{"formula": "monolayer HfS2 on TiTe2", "xc": "ML-r2SCAN+rVV10", "work per unit area to rigidly separate the interface [J/m^2]": 0.25}